ML-r2SCAN with HSE06 band edges predicts that Mg$_{Be}$ in beta-beryllia (under the most favorable growth conditions for the defect) (remark: further charges may be stable) has a defect formation energy with E$_{F}$ halfway between the VBM and CBM of 1.48 eV.
ML-r2SCAN gives Cu$_{2}$PbTe$_{3}$ [No. 44] a formation enthalpy of -0.11 eV per atom.
ML-r2SCAN+rVV10 predicts that the (10-14) face of AuNa$_{5}$As$_{2}$ [No. 166] has an E$_{surf}$ of 0.46 J/m2.
ML-r2SCAN+rVV10 gives CuInSe$_{2}$(101) with a GaAs(110) overlayer (remark: this method failed a lab check) a work of separation (WoS) of 0.70 J/m2.
ML-r2SCAN predicts that the (01-1) surface of Ra2CdTeO6 [P-1] (from the bulk band edges) has an E$_{vac}$ − E$_{VBM}$ of 4.66 eV.
ML-r2SCAN gives LaSnO$_{4}$B [No. 62] a m$_{h}$* of 1.66 mₑ.
ML-r2SCAN+rVV10 with HSE06 band edges gives As vacancy in Sr3As8Te3 [P21/m] (in the growth that favours it most) (remark: further charges may be stable) a defect formation energy with E$_{F}$ halfway between the VBM and CBM of 0.98 eV.
ML-r2SCAN+rVV10 gives corundum-structured Al$_{2}$O$_{3}$(0001) with an AgMg(110) overlayer (remark: this method failed a lab check) an interfacial cleavage energy of 1.49 J/m2.
ML-HSE06 gives GaTb$_{3}$S$_{6}$ [No. 36] (remark: 4f levels left out) a predicted electronic band gap of 3.02 eV.
ML-r2SCAN+rVV10 predicts that Zn$_{2}$BaP$_{2}$ [No. 137] (temperature: 300) has a mean κ$_{lat}$ at 300 K with no phonon–isotope scattering (r2SCAN phonon BTE) of 3.9 W/(m·K).
ML-HSE06 gives Mo$_{6}$Ga$_{2}$N$_{9}$ [No. 189] a predicted electronic band gap of 0.00 eV.
ML-r2SCAN predicts that alpha-BaHfP$_{2}$O$_{8}$ has a high-frequency dielectric constant of 2.82.
ML-r2SCAN predicts that an amorphous SiO$_{2}$/HfO$_{2}$ stack with an oxide layer whose cations are 50% aluminum and 50% magnesium (remark: a learned potential made the glass; this method failed a lab check; the HfO2 is largely crystalline) has a Vth change of -0.129 V.
ML-r2SCAN+rVV10 predicts that rubidium tetrathiophosphate [No. 62] has a formation enthalpy of -1.23 eV per atom.
ML-HSE06 predicts that amorphous Ge$_{73}$Sb$_{27}$ (remark: a learned potential made the glass) has a predicted energy gap excluding band tails of 1.37 eV.
ML-r2SCAN with HSE06's shift predicts that amorphous Si$_{0.66}$Ge$_{0.28}$Al$_{0.06}$O$_{1.97}$ (remark: a learned potential made the glass; this method failed a lab check) has a predicted Tauc bandgap E$_{g}$ of 5.83 eV.
ML-r2SCAN gives C20H30Se [P3m1] a high-frequency dielectric constant ε$_{∞}$ (r2SCAN) of 2.65.
ML-r2SCAN+rVV10 predicts that C9H7P3 [P-1] has an effective mass of electrons of 3.1 mₑ.
ML-r2SCAN predicts that the (0001) face of VRbCs$_{2}$O$_{4}$ [No. 148] has an E$_{vac}$ − E$_{VBM}$ of 3.90 eV.
ML-r2SCAN+rVV10 predicts that Fe$_{2}$Na$_{3}$K$_{3}$F$_{12}$ [No. 69] has a predicted electronic band gap of 2.62 eV.
ML-r2SCAN gives V$_{Li}^{0}$ in YLi$_{2}$Si$_{2}$ [No. 139] (μ_Li at the Li-rich limit) a formation enthalpy of 1.14 eV.
an ML model of a dielectric-dependent hybrid + spin-orbit coupling predicts that the La$_{0.5}$Y$_{0.5}$Al$_{0.75}$Sc$_{0.25}$O$_{3}$/Ba$_{0.5}$Ca$_{0.5}$Sn$_{0.75}$Ti$_{0.25}$O$_{3}$ heterojunction (substrate: LaGa$_{0.25}$Sc$_{0.75}$O$_{3}$(001)) (remark: this method failed a lab check) has a conduction-band edge of Ba$_{0.5}$Ca$_{0.5}$Sn$_{0.75}$Ti$_{0.25}$O$_{3}$ above that of La$_{0.5}$Y$_{0.5}$Al$_{0.75}$Sc$_{0.25}$O$_{3}$ of -2.00 eV.
ML-r2SCAN gives a-Ge20.1Nb11.3O68.6 (remark: a learned potential made the glass) a static dielectric constant of 9.4.
ML-r2SCAN gives AlInV$_{4}$C$_{2}$ [No. 187] a ρ(300 K) of 23.7 μΩ cm.